Predictions of a model fitted to DFT for known or invented materials

| Crystal | Symmetry | Method | Modulus of rigidity [GPa] |
|---|---|---|---|
| hafnium tantalum nitride Hf5TaN6 | C2/m | ML-DFT-r2SCAN | 159 |
| In3Bi2Se3 | I4/mmm | ML-DFT-r2SCAN | 19.3 |